## Ti(0001)/YOF(0001) (rhombohedral oxyfluoride type) interface
ML-r2SCAN+rVV10 with HSE06 band edges results
Schottky barrier height for electrons: 1.89 eV

## NiAl(110)/WO₃(001) (monoclinic tungsten trioxide type) interface
ML-r2SCAN+rVV10 with HSE06 band edges results
Schottky barrier height for electrons: 0.07 eV